At the ML-revTPSS level, MoAu3 (Pm-3m) shows a formation enthalpy of 0.20 eV atom⁻¹.
According to ML-r²SCAN with HSE06 band edges, dimolybdenum boride/silicon (100) (remark: this method failed a lab check) has a Schottky barrier Φ<sub>n</sub> of 0.48 eV.
At the ML-r²SCAN+rVV10 with HSE06 band edges level, a H interstitial in RbAuSe (Cmcm, #63) (remark: further charges may be stable) shows a (+/0) level relative to the valence band maximum of 1.08 eV.
At the ML-r²SCAN level, CaNiCu<sub>2</sub> (Cmcm, #63) shows a bulk modulus B of 82 GPa.
According to ML-r²SCAN with HSE06 band edges, K on Ba's site in BaSr2AlO4F (I4/mcm) (in the growth that favours it most) (remark: further charges may be stable) has a formation energy with the Fermi level at midgap of -1.15 eV.
According to ML-r²SCAN+rVV10, amorphous Si56Al26B18 oxynitride with 28% N (remark: a learned potential made the glass) has an E of 113 GPa.
According to ML-r²SCAN+rVV10 with HSE06 band edges, potassium triselenide (100) grown on triclinic HZO (001) [baddeleyite (001)] has a band offset VBM(film) − VBM(substrate) of 2.37 eV.
According to ML-r²SCAN+rVV10, CaGa<sub>2</sub>SnAs<sub>4</sub> (I-42m, #121) has a conduction-band effective mass of 0.106 m0.